ML-r²SCAN+rVV10 gives a film of hexagonal C (0001) on LuMg (100) a work function of C minus that of LuMg of 1.2 eV.
ML-r²SCAN shifted to the HSE06 gap gives Ca1 O6 Sc2 Ti1 (R3) a predicted optical absorption onset relative to Eg of 0.04 eV.
ML-DFT-r2SCAN gives ordered Mn3Ga0.5In0.5 (P4/mmm) a ratio of absorption cross-section to particle volume for a small sphere suspended in water at wavelengths of 400 to 700 nm of 17 μm²/μm³.
ML-r²SCAN+rVV10 gives a film of Fe (110) on Ag3Sn (100) a shortest nearest-neighbor distance across the interface of 2.6 Å.